Surrogate-model predictions

* P6/mmm LaGa2(10-12) on I41md NbP(001): ML-estimated r2SCAN+rVV10 work of interfacial separation 2.78 J m-2
* cubic ZnS(100) grown on SrSnO$_3$(010): ML-estimated r2SCAN+rVV10 work of interfacial separation 1.09 J m-2
* P21212 Pd7Se4(110) on Cmcm CrB(111): ML-estimated r2SCAN+rVV10 work of interfacial separation 2.51 J m-2
* HfB$_2$(11$\bar{2}$0) grown on TaAs(103): ML-estimated r2SCAN+rVV10 work of interfacial separation 2.53 J m-2